Surrogate-model predictions

We ran estimated r2SCAN+rVV10 on P6/mmm LaCu2(0001) on P63/mmc BN(0001) (remark: this method failed a lab check: work of separation) and found that its work of separation (WoS) is 0.5 J/m². We ran estimated r2SCAN+rVV10 on HfS3(001) [P2_1/m] covered by KDyS2(10-14) [R-3m] and found that its work of separation (WoS) is 0.3 J/m².